Machine-learning estimates, not calculations

| Crystal | Symmetry | Case | Theory | Remark | Result |
|---|---|---|---|---|---|
| Se₂W | P6₃/mmc, hexagonal | P hopping between interstitial positions, bulk 2H, q=-1 | surrogate r²SCAN | - | migration barrier 1.09 eV |
| rutile GeO₂ | - | N_O-Ta_Ge associate | ML-estimated HSE06 | shallow levels aren't counted | transition level above valence band (+1/0) 1.43 eV |
| Si | - | Si-vacancy-assisted migration of Si-site Sn, q=-2 | ML-predicted HSE06 | - | migration barrier 1.58 eV |
| α-quartz O₂Si | - | complex of a Hf dopant on a Si site and an interstitial vanadium atom | surrogate HSE06 | shallow levels aren't counted | transition level above valence band (+2/+1) 3.07 eV |
| wurtzite BeO | P6₃mc, hexagonal | Nb_Be-Feᵢ associate | ML-HSE06 | - | binding energy (positive if they attract) (Fermi level at the valence band's top) -4.6 eV |
| InP | - | I hopping between interstitial positions, q=+3 | estimated r²SCAN | - | migration barrier 1.5 eV |
| zinc-blende boron arsenide | - | complex formed by an aluminum substitutional on boron and a copper substitutional on boron | ML-HSE06 | - | binding energy (positive if they attract) (Al_B(0) + Cu_B(0) → Al_B–Cu_B(0)) 0.12 eV |
| GaInO₄Zn | P2/m, monoclinic | Ge_Ga-Re_Ga associate, an ordered alloy | ML-HSE06 | - | binding energy (positive if they attract) (Ge_Ga(+1) + Re_Ga(+1) → Ge_Ga–Re_Ga(+2)) -0.32 eV |
| wurtzite AlN | P63mc | Zr on Al's site next to interstitial Co | ML-predicted HSE06 | - | binding energy (positive if they attract) (between neutral defects) 1.15 eV |
| hexagonal BN | - | Mo_B-Nb_B associate | ML-HSE06 | shallow levels aren't counted | transition level above valence band (+3/+2) 0.73 eV |
| β-N₄Si₃ | - | Zr_Si-Mnᵢ associate | ML-predicted HSE06 | - | binding energy (positive if they attract) (Zr_Si(0) + Mn_i(+3) → Zr_Si–Mn_i(+3)) 0.41 eV |
| monoclinic HfO2 | P21/c | P on Hf's site next to a vacancy of O | ML-predicted HSE06 | - | binding energy (positive if they attract) (Fermi level at the conduction band's bottom) 1.64 eV |
| A-La₂O₃ | - | F_O-Zn_La associate | ML-predicted HSE06 | - | binding energy (positive if they attract) (F_O(+1) + Zn_La(-3) → F_O–Zn_La(-2)) 0.82 eV |
| ordered Hf₀.₅Zr₀.₅O₂ | Pc, monoclinic | Sc_Hf-Ta_Zr associate, an ordered alloy | ML-estimated HSE06 | shallow levels aren't counted | transition level above valence band (+1/0) 0.55 eV |
| diamond (C) | - | Be_C-Bi_C associate | ML-predicted HSE06 | - | binding energy (positive if they attract) (Be_C(-1) + Bi_C(+1) → Be_C–Bi_C(0)) 3.96 eV |
| GaN | - | Nb_Ga-Zn_Ga associate | ML-HSE06 | shallow levels aren't counted | transition level above valence band (+1/0) 2.55 eV |